formula; symmetry; system; functional; result
Pb9As4S15; R3m; -; ML-r²SCAN+rVV10; average LTC at 300 K excluding isotope scattering, from r2SCAN Boltzmann transport calculations 0.5 W/m-K
Te5O; C2/c; temperature: 300; ML-r²SCAN+rVV10; average LTC at 300 K excluding isotope scattering, from r2SCAN Boltzmann transport calculations 1.2 W/m-K
tetragonal Be2Zn5Se3S8; I-4m2; -; ML-r²SCAN+rVV10; average LTC at 300 K excluding isotope scattering, from r2SCAN Boltzmann transport calculations 8 W/m-K
triclinic Na8Pd4TeS7; P1; temperature: 300 K; ML-r2SCAN meta-GGA; κL (isotopically pure) 1.1 W/m-K
K6Ba3CdIr3O16; P21/m; at 300 K; ML-r2SCAN meta-GGA; κL (isotopically pure) 1.1 W/m-K
triclinic RbNaSiS3; P-1; temperature: 300; ML-r2SCAN meta-GGA; average LTC at 300 K excluding isotope scattering, from r2SCAN Boltzmann transport calculations 0.7 W/m-K
monoclinic CaGa2O4; P21/c; temperature: 300 K; ML-r2SCAN meta-GGA; κL (isotopically pure) 2.1 W/m-K
monoclinic C2Cl4F2; C2/m; temperature: 300 K; ML-r2SCAN meta-GGA; κL (isotopically pure) 1.2 W/m-K
monoclinic CaCu2TiO4; C2/c; temperature: 300; ML-r2SCAN meta-GGA; average LTC at 300 K excluding isotope scattering, from r2SCAN Boltzmann transport calculations 6 W/m-K
trigonal HfW2O8; P-3m1; temperature: 300 K; ML-r2SCAN meta-GGA; κL (isotopically pure) 2.7 W/m-K
Mg7Cl2F12; P-6; at 300 K; ML-r2SCAN meta-GGA; κL (isotopically pure) 5 W/m-K
Cs2Dy2Zn2Te3Se3; Cmcm; -; ML-r2SCAN meta-GGA; average LTC at 300 K excluding isotope scattering, from r2SCAN Boltzmann transport calculations 1.0 W/m-K
tetragonal GdY7In8O24; I41/a; temperature: 300 K; ML-r2SCAN meta-GGA; κL (isotopically pure) 2.9 W/m-K
Na2CuSbSe4; I-42m; at 300 K; ML-r²SCAN+rVV10; κL (isotopically pure) 0.7 W/m-K
Sr6Hg3H4S11; Pm; at 300 K; ML-r²SCAN+rVV10; κL (isotopically pure) 0.8 W/m-K
tetragonal LiThSbO; P4/nmm; temperature: 300; ML-r2SCAN meta-GGA; average LTC at 300 K excluding isotope scattering, from r2SCAN Boltzmann transport calculations 6 W/m-K
monoclinic Ca3ZnO4; Cm; temperature: 300 K; ML-r²SCAN+U; κL (isotopically pure) 8 W/m-K
Cu2Ga2TeS3; C2; at 300 K; ML-r2SCAN meta-GGA; κL (isotopically pure) 8 W/m-K
orthorhombic Ba2ZnSb2; Ibam; -; ML-r2SCAN meta-GGA; average LTC at 300 K excluding isotope scattering, from r2SCAN Boltzmann transport calculations 1.5 W/m-K
monoclinic Y2SiO5; C2/c; temperature: 300 K; ML-r2SCAN meta-GGA; κL (isotopically pure) 3 W/m-K
trigonal BiAlTeO6; P312; temperature: 300 K; ML-r²SCAN+U; κL (isotopically pure) 7 W/m-K
cubic Mg4Zn8Se3S9; P-43m; temperature: 300; ML-r²SCAN+rVV10; average LTC at 300 K excluding isotope scattering, from r2SCAN Boltzmann transport calculations 13 W/m-K
monoclinic LaBS3; P21/c; temperature: 300 K; ML-r2SCAN meta-GGA; κL (isotopically pure) 1.6 W/m-K
orthorhombic RhVO4; Cmcm; temperature: 300 K; ML-r²SCAN+U; κL (isotopically pure) 33 W/m-K
monoclinic Ag2B2SeS3; C2; temperature: 300 K; ML-r2SCAN meta-GGA; κL (isotopically pure) 1.3 W/m-K
monoclinic Ba3ZrV2O9; C2; temperature: 300 K; ML-r²SCAN+U; κL (isotopically pure) 5 W/m-K
monoclinic MnSiP5; Cm; temperature: 300 K; ML-r2SCAN meta-GGA; κL (isotopically pure) 39 W/m-K
NiHF3; P-1; at 300 K; ML-r²SCAN+rVV10; κL (isotopically pure) 5 W/m-K
monoclinic LiLaTe2Si3N8; Pm; temperature: 300; ML-r2SCAN meta-GGA; average LTC at 300 K excluding isotope scattering, from r2SCAN Boltzmann transport calculations 9 W/m-K
triclinic NaBaNdSi3O9; P-1; temperature: 300 K; ML-r2SCAN meta-GGA; κL (isotopically pure) 1.8 W/m-K
monoclinic AcFeO3; C2/c; temperature: 300 K; ML-r²SCAN+U; κL (isotopically pure) 2.8 W/m-K
NaAlAg3GeF9; P4/mmm; at 300 K; ML-r2SCAN meta-GGA; κL (isotopically pure) 0.9 W/m-K